Estimated by a model fitted to DFT

compound, method, remark, ideal work of separation [J m⁻²]
CuS2(100) on a Sr3Ti2O7(001) substrate, surrogate r²SCAN+rVV10, this method failed a lab check: work of separation, 0.6